formula, symmetry, case, method, remark, result
amorphous As72Al25Sc3 oxide, -, -, ML-r2SCAN meta-GGA, a learned potential made the glass, formation energy -2.22 eV/atom
Ni9GePd2, P4/mmm, -, "ML-r2SCAN, quasi-harmonic to first order", -, mean linear thermal expansion at 300 K by r2SCAN 12.4 10⁻⁶/K
Ti2InSnC2, Pmn21, -, ML-PBEsol with spin–orbit coupling, -, phonon-limited resistivity at 300 K 15.4 μΩ cm
In7AlSb8, F-43m, interstitial N, "an ML model of the study of a defect (r2SCAN+rVV10, against HSE06's band edges)", further charges may be stable, "defect's formation energy in mid-gap, under the growth that favours it 4.16 eV"